# ML estimates for real and hypothetical materials (not simulated directly)

formula & method & remark & per-atom formation energy [eV atom⁻¹] \\
\hline
amorphous Zn44Sn25La17W14 oxide & ML-r²SCAN+rVV10 & a learned potential made the glass & -2.1 \\
amorphous Co₀.₈₂B₀.₀₈P₀.₁ & ML-r²SCAN & a learned potential made the glass & 0.0 \\
amorphous Zn₀.₀₈C₀.₇₉H₀.₁₃ (1.926 g/cc) & ML-r²SCAN+rVV10 & a learned potential made the glass & 0.4 \\
amorphous Hf58Y42 oxide & ML-r²SCAN+rVV10 & a learned potential made the glass & -3.8 \\
amorphous Si57Al31Y12 oxynitride with 15% N & ML-r²SCAN+rVV10 & a learned potential made the glass & -2.8 \\
amorphous Al55Mg19Hf15Si11 oxide & ML-r²SCAN+rVV10 & a learned potential made the glass & -3.2 \\
amorphous Co₀.₆₄B₀.₂P₀.₁₆ & ML-r²SCAN & a learned potential made the glass & -0.1 \\
amorphous Ta₀.₇Ba₀.₃O₂.₀₅ & ML-r²SCAN+rVV10 & a learned potential made the glass & -3.2 \\
amorphous Si₀.₅Te₀.₄₃Ge₀.₀₇O₂ & ML-r²SCAN+rVV10 & a learned potential made the glass & -2.0 \\
amorphous Ge₀.₀₅Sb₀.₂₃Te₀.₇₂ & ML-r²SCAN+rVV10 & a learned potential made the glass & 0.0 \\
amorphous Ta72La28 oxide & ML-r²SCAN+rVV10 & a learned potential made the glass & -3.3 \\
amorphous Si₀.₂₃Te₀.₄₂Se₀.₃₅ & ML-r²SCAN+rVV10 & a learned potential made the glass & -0.1 \\